These calculated values have been blurred a little, so none is exact

Task: estimate the approximate HSE06 result for the Al_Hf-Zr_Hf complex in monoclinic HfO2 (remark: the host may rearrange around Al_Hf–Zr_Hf(+1); the host may rearrange around Al_Hf(+1)).
Answer: binding energy (positive if they attract) (Al_Hf(+1) + Zr_Hf(0) → Al_Hf–Zr_Hf(+1)) 0.16 eV